Machine-learning estimates, not calculations

AgInO2 (01-12) deposited on La2SiO5 (010) by ML-predicted r²SCAN+rVV10 → work of separation W_sep 1.27 J/m²
Pm-3m BaSnO3(100) on I4/m Ba2CaWO6(110) by ML-predicted r²SCAN+rVV10 → work of separation W_sep 3.08 J/m²
Ta2GaC (0001) deposited on Tm2O2S (0001) by ML-predicted r²SCAN+rVV10 (remark: this method failed a lab check: work of separation) → work of separation W_sep 2.57 J/m²
Fe (110) deposited on Hf2Si (101) by ML-predicted r²SCAN+rVV10 → work of separation W_sep 3.57 J/m²
PtSb (10-11) deposited on ScPtSb (100) by ML-predicted r²SCAN+rVV10 (remark: this method failed a lab check: work of separation) → work of separation W_sep 2.33 J/m²
KNbO3 (010) deposited on Sb2S3 (100) by ML-predicted r²SCAN+rVV10 → work of separation W_sep 0.47 J/m²
Na (110) deposited on Li2CeP2 (0001) by ML-predicted r²SCAN+rVV10 (remark: this method failed a lab check: work of separation) → work of separation W_sep 0.6 J/m²
Pm-3m Ti3InN(111) on P-4m2 AlInAs2(100) [zincblende (110)] by ML-predicted r²SCAN+rVV10 (remark: this method failed a lab check: work of separation) → work of separation W_sep 2.07 J/m²
Pm-3m MgAu(111) on Fm-3m Pd(100) by ML-predicted r²SCAN+rVV10 → work of separation W_sep 3.14 J/m²
ZnIn2Te4 (100) deposited on ZnTe (110) by ML-predicted r²SCAN+rVV10 → work of separation W_sep 0.23 J/m²
hexagonal Co (0001) deposited on NdMg2 (110) by ML-predicted r²SCAN+rVV10 → work of separation W_sep 2.96 J/m²
Ba3SnO (100) deposited on Ti3AlC2 (0001) by ML-predicted r²SCAN+rVV10 → work of separation W_sep 2.06 J/m²
Ru (10-10) deposited on hexagonal CdS (10-10) by ML-predicted r²SCAN+rVV10 (remark: this method failed a lab check: work of separation) → work of separation W_sep 1.97 J/m²
Fm-3m HoTe(100) on Fd-3m C(111) by ML-predicted r²SCAN+rVV10 (remark: this method failed a lab check: work of separation) → work of separation W_sep 2.49 J/m²
ScSe (100) deposited on Al (100) by ML-predicted r²SCAN+rVV10 → work of separation W_sep 1.5 J/m²
Fm-3m Al(111) on Pm-3n V3Sb(100) by ML-predicted r²SCAN+rVV10 → work of separation W_sep 3.14 J/m²